Surrogate-model predictions for known or invented materials

Within ML-r²SCAN, Ba3SiO5 (tribarium silicate) (P4/ncc, tetragonal) is found to have a mean linear thermal expansion at 300 K of 13 ppm/K. SnScZr2IO7 (Pc, monoclinic) was studied in ML-r2SCAN, quasi-harmonic to first order, where its mean linear thermal expansion at 300 K by r2SCAN equals 7 10⁻⁶/K. Within ML-r2SCAN, quasi-harmonic to first order, Al3Ta5B (P6_3/mcm, hexagonal) is found to have a mean linear thermal expansion at 300 K by r2SCAN of 6 10⁻⁶/K. RuSrO4 (I4_1/a, tetragonal) was studied in ML-r2SCAN, quasi-harmonic to first order, where its mean linear thermal expansion at 300 K by r2SCAN equals 9 10⁻⁶/K. Sr3N2H4 (R-3m, rhombohedral) was studied in ML-r²SCAN, where its mean linear thermal expansion at 300 K equals 22 ppm/K. Within ML-r²SCAN, Pt3CuMg3F (P4_2/mmc, tetragonal) is found to have a mean linear thermal expansion at 300 K of 13 ppm/K. BiSc3B (Pm-3m, cubic) was studied in ML-r2SCAN, quasi-harmonic to first order, where its mean linear thermal expansion at 300 K by r2SCAN equals 10 10⁻⁶/K. Within ML-r2SCAN, quasi-harmonic to first order, WNb2Ta3C (P-3m1, trigonal) is found to have a mean linear thermal expansion at 300 K by r2SCAN of 5 10⁻⁶/K.